# Output of a DFT surrogate for known or invented materials

We ran ML-DFT-r2SCAN on a stack with a mixed oxide of phosphorus (75%) and barium (25%) between amorphous SiO2 and amorphous HfO2 (remark: a learned potential made the glass; this method failed a lab check; the HfO2 is largely crystalline) and found that its threshold voltage shift is -0.749 V.